ML estimates for real and hypothetical materials (not calculations).

La2CoNi5Pt2 [Cm]
functional: ML-r²SCAN
density: 10.6 g/cc